Compound  Symmetry  Method  Poisson coefficient
CuMnSeO6  P4_2nm, No. 102  ML-r2SCAN+U  0.327